According to ML-r2SCAN meta-GGA, HoLaO₆Tl₂ (Pc, no. 7) has a conduction-band density-of-states effective mass of 0.39 m0. At the ML-r2SCAN meta-GGA level, V3B(PO4)6 (Pc) shows a conduction-band density-of-states effective mass of 12.3 m0. According to ML-r2SCAN meta-GGA, BaMg$_2$Ti$_3$AsO$_{10}$ (P1) has a conduction-band density-of-states effective mass of 10.2 m0. At the ML-r2SCAN+rVV10 level, Hf8Pd2Se2O23 (Cc) shows a conduction-band density-of-states effective mass of 7.1 m0. At the ML-r2SCAN meta-GGA level, SrH$_6$F$_8$ (P$\bar{6}$2c) shows a conduction-band density-of-states effective mass of 0.60 m0. At the ML-r2SCAN+U level, SrCr(SO4)2 (C2/m) shows a conduction-band density-of-states effective mass of 9.6 m0. According to ML-r2SCAN meta-GGA, Ca$_2$NbN$_3$ (Cmce) has a conduction-band density-of-states effective mass of 1.05 m0. At the ML-r2SCAN+U level, Pr$_2$Co$_3$Ni$_3$PoO$_{14}$ (C2/m) shows a conduction-band density-of-states effective mass of 3.9 m0. According to ML-r2SCAN meta-GGA, Sb$_2$Pt$_3$Se$_8$ (Pbam) has a conduction-band density-of-states effective mass of 0.61 m0. According to ML-r2SCAN+rVV10, C$_7$H$_{11}$BrPdN$_2$O (P$\bar{1}$) has a conduction-band density-of-states effective mass of 8.7 m0. At the ML-r2SCAN+U level, NaPuO2 (C2/c) shows a conduction-band density-of-states effective mass of 4.5 m0. According to ML-r2SCAN meta-GGA, Cu$_2$MgGeSe$_4$ (Pmn2$_1$) has a conduction-band density-of-states effective mass of 0.121 m0. According to ML-r2SCAN+rVV10, InBN$_2$Cl$_3$F$_6$ (P$\bar{1}$) has a conduction-band density-of-states effective mass of 17.2 m0. According to ML-r2SCAN meta-GGA, Sr2AlMoO6 (Fm-3m) has a conduction-band density-of-states effective mass of 3.1 m0. At the ML-r2SCAN meta-GGA level, BaSrAg2S2F2 (P4mm) shows a conduction-band density-of-states effective mass of 0.37 m0. At the ML-r2SCAN meta-GGA level, Rb$_2$Gd$_4$Ag$_4$S$_9$ (C2/m) shows a conduction-band density-of-states effective mass of 1.51 m0. According to ML-r2SCAN meta-GGA, LiBiNi$_2$O$_4$ (P4/nmm) has a conduction-band density-of-states effective mass of 0.71 m0. At the ML-r2SCAN meta-GGA level, Ra2CaThCd2PdO9 (C2/c) shows a conduction-band density-of-states effective mass of 8.4 m0. According to ML-r2SCAN+U+rVV10, Rb$_3$Mn$_2$CoAg$_2$Br$_{11}$ (P2$_1$2$_1$2$_1$) has a conduction-band density-of-states effective mass of 12.0 m0. According to ML-r2SCAN+U, ZnNiGeO$_4$ (Cmcm) has a conduction-band density-of-states effective mass of 0.31 m0. At the ML-r2SCAN+rVV10 level, Sn3B8 (C222) shows a conduction-band density-of-states effective mass of 0.83 m0. At the ML-r2SCAN meta-GGA level, TlGa(SO$_4$)$_2$ (P$\bar{3}$) shows a conduction-band density-of-states effective mass of 0.90 m0. At the ML-r2SCAN meta-GGA level, Na$_2$IrF$_6$ (C2/m) shows a conduction-band density-of-states effective mass of 15.6 m0. At the ML-r2SCAN meta-GGA level, Rb$_2$NaAlZnSiF$_{12}$ (P$\bar{1}$) shows a conduction-band density-of-states effective mass of 0.59 m0. At the ML-r2SCAN+U level, BaNiP$_2$O$_7$ (P$\bar{1}$) shows a conduction-band density-of-states effective mass of 23.1 m0. According to ML-r2SCAN+rVV10, C$_8$H$_{13}$NO$_3$ (P$\bar{1}$) has a conduction-band density-of-states effective mass of 6.5 m0. At the ML-r2SCAN meta-GGA level, La$_3$BiO$_4$Se$_3$ (Amm2) shows a conduction-band density-of-states effective mass of 1.12 m0. At the ML-r2SCAN meta-GGA level, AgCoIO6 (C2) shows a conduction-band density-of-states effective mass of 3.5 m0. At the ML-r2SCAN+rVV10 level, Na$_4$Ca$_2$MgCdSb$_4$ (P$\bar{1}$) shows a conduction-band density-of-states effective mass of 0.50 m0. At the ML-r2SCAN+rVV10 level, Cs$_2$Ag$_2$PuTe$_4$ (P$\bar{1}$) shows a conduction-band density-of-states effective mass of 7.3 m0. At the ML-r2SCAN+rVV10 level, Ba3LaBi3 (P21/c) shows a conduction-band density-of-states effective mass of 1.84 m0. At the ML-r2SCAN meta-GGA level, LaTiVO$_6$ (C2) shows a conduction-band density-of-states effective mass of 11.3 m0.